Task: estimate the ML-r2SCAN result for monoclinic MgAu2In3 in No. 12.
Answer: formation energy per atom including spin-orbit coupling -0.29 eV atom⁻¹

Q: What does ML-LDA give for cubic Ra7Ba25S32 in No. 221?
A: The estimated band gap with SOC is 1.74 eV.

Task: estimate the ML-r2SCAN result for orthorhombic ScRuSn in No. 62.
Answer: solar absorptivity of the opaque material 47.6 %

Task: estimate the ML-r2SCAN result for BaGa2Ge2 in Cmcm.
Answer: imaginary part of the dielectric function at 633 nm 25.2

Task: estimate the ML-r2SCAN result for monoclinic YSbO4 in No. 15.
Answer: longitudinal speed of sound 6.51 km/s

Q: What does ML-r2SCAN give for tetragonal Mo4Al3Si4 in No. 139?
A: The volumetric mass density is 6.20 g/cm^3.

Task: estimate the ML-r2SCAN result for tetragonal Ti3NiAl4 in No. 123.
Answer: average acoustic velocity 4.75 km/s

Q: What does ML-r2SCAN give for hexagonal LaScZn4 in No. 191?
A: The B/G is 1.59.

Task: estimate the ML-r2SCAN+rVV10 result for Ge(SO4)2 in C2/c.
Answer: gap to the next-higher conduction band 0.81 eV

Q: What does ML-r2SCAN give for tetragonal Hf2ZrGa3 in No. 123?
A: The spectral reflectance R(λ) at 550 nm is 45.7 %.

Q: What does ML-r2SCAN give for trigonal EuGa2Si2 in No. 164?
A: The slope of ln(magnetic moment) vs. ln(volume) is 0.05.

Task: estimate the ML-r2SCAN result for Sc5Ni6 in Cmmm.
Answer: volume-normalised absorption cross-section of a small spherical particle in water over 700–1350 nm 4.86 μm²/μm³